Calculated results with some random noise added

The Lu_Hf-Lu_Hf pair in monoclinic HfO2 (P21/c) was studied in approximate HSE06 (remark: the host may rearrange around Lu_Hf–Lu_Hf(+1); a lower state of Lu_Hf–Lu_Hf(+1) may be missing; the host may rearrange around Lu_Hf–Lu_Hf(0)), where its E(+1/0) − E_VBM equals 0.92 eV.

Within approximate HSE06, C at a site normally held by Si as a nearest neighbour of substitutional N on the Si site in silicon is found to have a reaction energy gain for C_Si(0) + N_Si(-1) → C_Si–N_Si(-1) of 0.85 eV.

Within approximate HSE06, Mg on Si's site next to Si on N's site in beta-Si3N4 is found to have a ε(+1/0) referenced to the valence band edge of 3.29 eV.

Within approximate r2SCAN, interstitial Mg atoms carrying total charge +2 in SiGe (ordered zinc-blende) is found to have a migration energy (in all three dimensions) of 1.5 eV.

Ti on Al's site next to interstitial H in wurtzite AlN (P63mc) was studied in approximate HSE06, where its 0/-1 level, VBM-referenced equals 3.59 eV.

Within approximate HSE06, a P atom occupying a N site beside As substituting for N in wurtzite GaN is found to have a charge-neutral pair binding energy of 0 eV.

Within approximate HSE06, Li on Mg's site next to N on O's site in MgO (Fm-3m) is found to have a binding energy (positive if they attract) (between neutral defects) of 1.41 eV.

The first-neighbour pair formed by Be on the Si sublattice and a single H interstitial in 4H-SiC was studied in approximate HSE06, where its binding energy in the neutral charge state equals 4.01 eV.

Within approximate HSE06, C on Ge's site next to In on Ge's site in diamond-cubic Ge (Fd-3m) is found to have a fixed-charge binding energy for C_Ge(0) + In_Ge(-1) → C_Ge–In_Ge(-1) of 0.65 eV.

Within approximate r2SCAN, the -1 state of F_i in SrTiO3 (I4/mcm) (tetragonal) is found to have a migration barrier (within the (1 1 0) plane) of 0.78 eV.

Within approximate HSE06, Al at a site normally held by Zn paired with Sn substituting for Ga at nearest-neighbour distance in InGaZnO4 (P2/m) (an ordered alloy) is found to have a binding energy (positive if they attract) (between neutral defects) of -0.43 eV.

Y on Al's site next to Zr on Al's site in α-Al2O3 was studied in approximate HSE06, where its stabilization energy of the pair in Y_Al(0) + Zr_Al(0) → Y_Al–Zr_Al(0) equals 0.16 eV.

Within approximate HSE06, the F_O-S_O pair in α-quartz SiO2 (remark: F_O–S_O(+1) has rearranged away from the named sites) is found to have a complex binding energy, F_O(+1) + S_O(0) → F_O–S_O(+1) of 0.44 eV.

Within approximate HSE06, aluminum at a carbon site paired with a carbon interstitial in cubic diamond (C) (remark: the host may rearrange around Al_C–C_i(-3)) is found to have a ε(-2/-3) above the valence band maximum of 4.81 eV.

A vacancy of Hf next to a vacancy of O in HfZrO4 (Pc) (an ordered alloy) was studied in approximate HSE06 (remark: v_Hf–v_O(-6) may not be converged; v_Hf can rearrange into a lower defect), where its reaction energy gain for v_Hf(-4) + v_O(-2) → v_Hf–v_O(-6) equals -0.19 eV.

The nearest-neighbour configuration of C substituting for S and O occupying one S site in bulk 2H-MoS2 was studied in approximate HSE06 (remark: C_S–O_S(0) has its parts in two layers), where its binding energy (positive if they attract) (C_S(0) + O_S(0) → C_S–O_S(0)) equals 0.28 eV.